## triclinic Ga8Al8As8Sb7N [P1, no. 1]
ML-r2SCANh results
enthalpy of formation: -0.4 eV/atom

## bilayer Nb3SiTe6
ML-r2SCAN+rVV10 results
remark: this method failed a lab check
interfacial work of separation: 0.36 J/m²

## Sr11As4Se5 [C2], neutral Se vacancy, Se-rich
ML-r²SCAN results
defect formation energy: 5.0 eV

## InPSb (Sb content 93.75%)–InSb heterointerface, pseudomorphic on CdTe(001)
ML-HSE06 + spin-orbit coupling results
remark: this method failed a lab check
Ec(InSb) - Ec(InP0.0625Sb0.9375): 0.1 eV